Estimated by a model fitted to DFT

Formula & Symmetry & Case & Functional & Result \\
\hline
HfO2 & P21/c & mobile interstitial Mn [0], monoclinic & estimated r2SCAN & migration barrier 2.68 eV \\
YOF & R-3m & interstitially diffusing Na in the +1 charge state, rhombohedral & surrogate HSE06 & kinetic barrier to long-range diffusion 1.86 eV \\
WSe2 & - & interstitial Ni in charge state +1, bulk 2H & ML-estimated r2SCAN & energy barrier for diffusion (excluding formation) 0.88 eV \\
SiC & - & +2 state of Mn_i, 4H & ML-r2SCAN & activation energy for migration 2.65 eV \\
AlAs & - & Mo(i)^0, zinc-blende & estimated r2SCAN & migration energy 1.48 eV \\
ZrSiO4 & I41/amd & Ga interstitial with charge +3, zircon-type & ML-estimated r2SCAN & migration barrier 0.3 eV \\
La2O3 & - & interstitial Br atom in charge state -1, hexagonal & ML-r2SCAN & migration barrier 0.9 eV \\
C54 TiSi2 & - & Sc on the Si site paired with a Si vacancy & ML-estimated r2SCAN & hopping barrier for long-range diffusion 1.49 eV \\
cuprite Cu2O & - & N on interstitial sites [-3] & ML-r2SCAN & migration enthalpy 1.04 eV \\
HfSiO4 & I41/amd & Pd migration by the interstitial mechanism, zircon-type, charge +4 & ML-predicted r2SCAN & hopping barrier for long-range diffusion 1.43 eV \\
AlN & P63mc & Ta migration by the interstitial mechanism, wurtzite, charge +3 & ML-HSE06 & hopping barrier for long-range diffusion 1.72 eV \\
CoSi2 & - & As on Co moving with a neighbouring V_Co, fluorite-type & estimated r2SCAN & kinetic barrier to long-range diffusion 2.85 eV \\